Estimated by a model fitted to DFT

MnBi(10-10)/TbTe(100); ML-predicted r2SCAN+rVV10; ideal work of separation (W_sep): 0.85 J/m²
Sn(100)/Nb6C5(110); ML-predicted r2SCAN+rVV10; ideal work of separation (W_sep): 2.23 J/m²